These calculated values have been blurred a little, so none is exact.

For the E(d = 4.62 Å) − E(nearest pair) for q = -2 (lowest found) for N on O's site next to Y on Zr's site in HfZrO4 (Pc, an ordered alloy), the approximate r2SCAN value is -0.20 eV.
Within the approximate r2SCAN approximation, the E(d = 4.74 Å) − E(nearest pair) for q = +1 (lowest found) for Ca_La-V_O in rhombohedral lanthanum aluminium oxide (R3̄c, no. 167) takes the value 0.0 eV.
Entry for V_O-V_O in monoclinic hafnium(IV) oxide (P2₁/c, no. 14): approximate r2SCAN E(d = 4.99 Å) − E(nearest pair) for q = +4 (lowest found) = about 0.10 eV.
For the E(d = 4.24 Å) − E(nearest pair) for q = +1 (lowest found) for Al_Ti-V_O in anatase titanium(IV) oxide, the approximate r2SCAN value is 0.32 eV.
We report the approximate r2SCAN E(d = 4.28 Å) − E(nearest pair) for q = +1 (lowest found) for Al_Hf-V_O in baddeleyite-type hafnium(IV) oxide as about 0.74 eV.
The value we adopt for the approximate r2SCAN E(d = 3.85 Å) − E(nearest pair) for q = 0 (lowest found) of In_Si-P_Si in diamond cubic elemental silicon is 0.29 eV.
Result for Sb on Si's site next to Zn on Si's site in diamond cubic Si (Fd-3m), approximate r2SCAN level, E(d = 3.85 Å) − E(nearest pair) for q = -1 (lowest found): about 0.60 eV.
The approximate r2SCAN prediction for the E(d = 4.24 Å) − E(nearest pair) for q = 0 (lowest found) of F on O's site next to N on O's site in cubic Sc2O3 (Ia-3) is 0.0 eV.
At the approximate r2SCAN level, the E(d = 5.91 Å) − E(nearest pair) for q = +1 (lowest found) for N on P's site next to S on P's site in zinc-blende InP (F-43m) is 0.00 eV.
Turning to N_O-Si_Ga in InGaZnO₄ (indium gallium zinc oxide) (P2/m, no. 10, ordered alloy), the approximate r2SCAN E(d = 4.09 Å) − E(nearest pair) for q = 0 (lowest found) amounts to 0.29 eV.
Density functional theory with approximate r2SCAN puts the E(d = 4.64 Å) − E(nearest pair) for q = +1 (lowest found) for Sr_La-V_O in A-lanthanum sesquioxide at about 0.15 eV.
For the E(d = 3.73 Å) − E(nearest pair) for q = -1 (lowest found) for B_Ga-C_N in wurtzite gallium mononitride (P6₃mc, no. 186), the approximate r2SCAN value is about 0.2 eV.
Note on Sn_Hf-V_O in baddeleyite-type hafnium(IV) oxide: E(d = 4.52 Å) − E(nearest pair) for q = +2 (lowest found) with approximate r2SCAN is 0.2 eV.
The E(d = 5.02 Å) − E(nearest pair) for q = 0 (lowest found) that approximate r2SCAN assigns to Al_Zn-N_O in InGaZnO₄ (indium gallium zinc oxide) (P2/m, no. 10, ordered alloy) is 0.34 eV.
For the E(d = 4.31 Å) − E(nearest pair) for q = +2 (lowest found) for Hf_Zr-V_O in monoclinic zirconium(IV) oxide (P2₁/c, no. 14), the approximate r2SCAN value is about 0.39 eV.
Within approximate r2SCAN, the E(d = 4.47 Å) − E(nearest pair) for q = 0 (lowest found) for Hf_Y-N_O in C-type yttrium sesquioxide comes to about 0.54 eV.
